Estimates for ideal, clean interfaces

Calculations on tetragonal NbIr(100) deposited on tetragonal TaTe4(110) with ML-estimated r2SCAN+rVV10 yield a work per unit area to separate the interface into two free surfaces of 2.37 J/m2.
Calculations on Cmmm Ta5B6(111) on Fm-3m Al(100) with ML-estimated r2SCAN+rVV10 yield a work per unit area to separate the interface into two free surfaces of 3.22 J/m2.
Calculations on cubic SmRh(100) deposited on hexagonal TaSi2(0001) with ML-estimated r2SCAN+rVV10 yield a work per unit area to separate the interface into two free surfaces of 4.36 J/m2.
With ML-estimated r2SCAN+rVV10, we obtain for LiF(110) (rock salt type) with a TiAl(101) overlayer (remark: this method failed a lab check: a work of adhesion's change between two substrates) a reversible work per unit area to separate the interface into two free surfaces of 0.72 J/m2.
Calculations on tetragonal W2B(101) deposited on cubic Ir(110) with ML-estimated r2SCAN+rVV10 yield a work per unit area to separate the interface into two free surfaces of 7.25 J/m2.
With ML-estimated r2SCAN+rVV10, we obtain for tetragonal NbRu(101) deposited on orthorhombic YF3(010) (remark: this method failed a lab check: work of separation) a work per unit area to separate the interface into two free surfaces of 1.24 J/m2.
Calculations on In2O3(11−20) (corundum structure) with an Ag(111) overlayer with ML-estimated r2SCAN+rVV10 (remark: this method failed a lab check: a work of adhesion's change between two substrates) yield a reversible work per unit area to separate the interface into two free surfaces of 1.08 J/m2.
With ML-estimated r2SCAN+rVV10, we obtain for tetragonal TaMoN(001) deposited on cubic Mo3Ge(100) a work per unit area to separate the interface into two free surfaces of 2.5 J/m2.
With ML-estimated r2SCAN+rVV10, we obtain for tetragonal NbGa3(001) deposited on cubic K3AuO(100) (remark: this method failed a lab check: work of separation) a work per unit area to separate the interface into two free surfaces of 0.79 J/m2.
Calculations on cubic HfRu(100) deposited on hexagonal PtSb(10-11) with ML-estimated r2SCAN+rVV10 yield a work per unit area to separate the interface into two free surfaces of 4.29 J/m2.
With ML-estimated r2SCAN+rVV10, we obtain for W(110) [Im-3m] deposited on cubic GaN(110) (remark: this method failed a lab check: work of separation) a work per unit area to separate the interface into two free surfaces of 3.39 J/m2.
With ML-estimated r2SCAN+rVV10, we obtain for Fm-3m Cu(110) on I4/mmm WSi2(101) a work per unit area to separate the interface into two free surfaces of 3.21 J/m2.
With ML-estimated r2SCAN+rVV10, we obtain for cubic YMg(110) deposited on orthorhombic YGe(001) a work per unit area to separate the interface into two free surfaces of 1.97 J/m2.
Calculations on trigonal PtTe2(0001) deposited on cubic RbI(110) with ML-estimated r2SCAN+rVV10 (remark: this method failed a lab check: work of separation) yield a work per unit area to separate the interface into two free surfaces of 0.23 J/m2.
Calculations on monoclinic MoO2(100) deposited on tetragonal Sn(100) with ML-estimated r2SCAN+rVV10 yield a work per unit area to separate the interface into two free surfaces of 0.8 J/m2.
Calculations on P63/mmc Zr(0001) on Cmcm YGe(001) with ML-estimated r2SCAN+rVV10 yield a work per unit area to separate the interface into two free surfaces of 2.64 J/m2.